Q: What does ML-r2SCAN meta-GGA give for the Al2O3–Ir3Zr interface (remark: a learned potential made the glass; this method failed a lab check)?
A: The metal gate effective work function is 4.4 eV.

Q: What does ML-r2SCAN meta-GGA give for the ZrO2–Ru3Hf interface (remark: a learned potential made the glass; this method failed a lab check)?
A: The metal gate effective work function is 4.2 eV.

Q: What does ML-r2SCAN meta-GGA give for the Al2O3–Be3Ru interface (remark: a learned potential made the glass; this method failed a lab check)?
A: The metal gate effective work function is 3.7 eV.

Q: What does ML-r2SCAN meta-GGA give for the ZrO2–Pd3Si interface (remark: a learned potential made the glass; this method failed a lab check)?
A: The metal gate effective work function is 4.5 eV.

Task: estimate the ML-r2SCAN meta-GGA result for crystalline W3Ru on amorphous ZrO2 (remark: a learned potential made the glass; this method failed a lab check).
Answer: metal gate effective work function 4.1 eV

Q: What does ML-r2SCAN meta-GGA give for the Al2O3–Cu3Be interface (remark: a learned potential made the glass; this method failed a lab check)?
A: The metal gate effective work function is 4.1 eV.

Task: estimate the ML-r2SCAN meta-GGA result for the HfSiO4–crystalline Ta3TiN4 interface (remark: a learned potential made the glass; this method failed a lab check).
Answer: metal gate effective work function 5.1 eV

Task: estimate the ML-r2SCAN meta-GGA result for the Al2O3–crystalline MoZrN2 interface, with 2 O/nm² at the interface (remark: a learned potential made the glass; this method failed a lab check).
Answer: metal gate effective work function 4.4 eV

Task: estimate the ML-r2SCAN meta-GGA result for the Al2O3–largely disordered Ni3Sr interface (remark: a learned potential made the glass; this method failed a lab check).
Answer: metal gate effective work function 3.4 eV

Q: What does ML-r2SCAN meta-GGA give for the HfSiO4–W3Tl interface, with 4.5 O/nm² at the interface (remark: a learned potential made the glass; this method failed a lab check)?
A: The metal gate effective work function is 4.7 eV.

Q: What does ML-r2SCAN meta-GGA give for the ZrO2–Sr3Mo interface (remark: a learned potential made the glass; this method failed a lab check)?
A: The metal gate effective work function is 3.6 eV.

Task: estimate the ML-r2SCAN meta-GGA result for the SiO2–Pt3Mg interface (remark: a learned potential made the glass; this method failed a lab check).
Answer: metal gate effective work function 4.1 eV